Ca4MoIrO9 (space group P-1); ML-hybrid DFT (HSE06); static dielectric constant: 24.5